Machine-learning estimates, not calculations

[estimated r2SCAN+rVV10] AuCu3-type TmIn₃(110)/orthorhombic LaGaO₃(001) junction (remark: this method failed a lab check: work of separation): work of separation per unit area = 1.53 J m⁻²
[estimated r2SCAN+rVV10] trigonal NiTe₂(0001)/monoclinic ZnWO₄(110) junction (remark: this method failed a lab check: work of separation): work of separation per unit area = 0.42 J m⁻²
[estimated r2SCAN+rVV10] WC-type ZrTe(101̄0)/fcc Cu(111) junction: work of separation per unit area = 1.19 J m⁻²
[estimated r2SCAN+rVV10] tetragonal Ti₂N(111)/fcc Al(100) junction: work of separation per unit area = 3.4 J m⁻²
[estimated r2SCAN+rVV10] L12 ScRh₃(100)/β-NaN₃(011̄2) junction (remark: this method failed a lab check: work of separation): work of separation per unit area = 0.91 J m⁻²
[estimated r2SCAN+rVV10] antiperovskite Ti₃AlN(110)/rhombohedral LiCoO₂(101̄4) junction (remark: this method failed a lab check: work of separation): work of separation per unit area = 3.91 J m⁻²
[estimated r2SCAN+rVV10] Pm-3m MgPd(110) on Fm-3m Co(111): work of separation per unit area = 3.12 J m⁻²
[estimated r2SCAN+rVV10] Fm-3m Ag(110) on P6322 Ni3N(0001): work of separation per unit area = 2.7 J m⁻²
[estimated r2SCAN+rVV10] Pm-3m ThTe(110) on R-3m Sb(01-15): work of separation per unit area = 1.34 J m⁻²
[estimated r2SCAN+rVV10] CrB-type NiB(110)/cubic CuI(100) junction (remark: this method failed a lab check: work of separation): work of separation per unit area = 1.08 J m⁻²
[estimated r2SCAN+rVV10] cubic Ta₃Al₂C(100)/tetragonal RuIn₃(001) junction (remark: this method failed a lab check: work of separation): work of separation per unit area = 3.21 J m⁻²
[estimated r2SCAN+rVV10] Fm-3m BaS(100) on Fm-3m LiCl(100): work of separation per unit area = 0.35 J m⁻²
[estimated r2SCAN+rVV10] perovskite KMgH₃(100)/orthorhombic PdS₂(001) junction: work of separation per unit area = 0.26 J m⁻²
[estimated r2SCAN+rVV10] Ce(111) in contact with matlockite-structured LaOCl(001) (remark: this method failed a lab check: a work of adhesion's change between two substrates): interface separation energy = 0.77 J m⁻²
[estimated r2SCAN+rVV10] orthorhombic CuTe(001)/tetragonal PbClF(001) junction (remark: this method failed a lab check: work of separation): work of separation per unit area = 0.27 J m⁻²
[estimated r2SCAN+rVV10] tetragonal CoPt(001)/cuprite Cu₂O(110) junction (remark: this method failed a lab check: work of separation): work of separation per unit area = 2.43 J m⁻²
[estimated r2SCAN+rVV10] trigonal Zr₅Te₆(101̄0)/rhombohedral PtTe(0001) junction: work of separation per unit area = 0.49 J m⁻²
[estimated r2SCAN+rVV10] Fd-3m Ge(100) on C2/c SrGa4O7(110): work of separation per unit area = 1.63 J m⁻²
[estimated r2SCAN+rVV10] rhombohedral SrSn₂As₂(0001)/NaCl-type ThGe(100) junction: work of separation per unit area = 0.81 J m⁻²
[estimated r2SCAN+rVV10] fcc Pd(110)/cubic Ge(110) junction (remark: this method failed a lab check: work of separation): work of separation per unit area = 3.99 J m⁻²
[estimated r2SCAN+rVV10] hexagonal WC(101̄1)/TiO₂(101) (I4₁/amd) junction (remark: this method failed a lab check: work of separation): work of separation per unit area = 2.15 J m⁻²
[estimated r2SCAN+rVV10] rhombohedral Ba₂PCl(0001)/rhombohedral KNdTe₂(0001) junction: work of separation per unit area = 0.3 J m⁻²
[estimated r2SCAN+rVV10] rock-salt TbAs(100)/PbFCl-type CaHBr(001) junction (remark: this method failed a lab check: work of separation): work of separation per unit area = 0.29 J m⁻²
[estimated r2SCAN+rVV10] hexagonal FeSn(0001)/orthorhombic Ag₂O₃(010) junction (remark: this method failed a lab check: work of separation): work of separation per unit area = 6.49 J m⁻²
[estimated r2SCAN+rVV10] cubic Cu₃Au(111)/rutile RuO₂(101) junction: work of separation per unit area = 1.81 J m⁻²
[estimated r2SCAN+rVV10] tetragonal Sn(110)/half-Heusler TmNiSb(110) junction (remark: this method failed a lab check: work of separation): work of separation per unit area = 1.8 J m⁻²
[estimated r2SCAN+rVV10] P63/mmc Ru(10-11) on Pnma Pd3B(110): work of separation per unit area = 4.28 J m⁻²
[estimated r2SCAN+rVV10] hexagonal MgB₂(101̄1)/fcc Pd(111) junction: work of separation per unit area = 3.81 J m⁻²
[estimated r2SCAN+rVV10] orthorhombic TiSi(110)/orthorhombic LiB₃O₅(100) junction (remark: this method failed a lab check: work of separation): work of separation per unit area = 1.05 J m⁻²
[estimated r2SCAN+rVV10] I4/mcm Fe2B(001) on Pbca ZnAs(100) (remark: this method failed a lab check: work of separation): work of separation per unit area = 2.58 J m⁻²
[estimated r2SCAN+rVV10] Re(0001) in contact with rock salt-structured NaF(110) (remark: this method failed a lab check: a work of adhesion's change between two substrates): interface separation energy = 0.54 J m⁻²
[estimated r2SCAN+rVV10] Fm-3m Rh(110) on R-3 La4Ti3O12(10-14) (remark: this method failed a lab check: work of separation): work of separation per unit area = 1.33 J m⁻²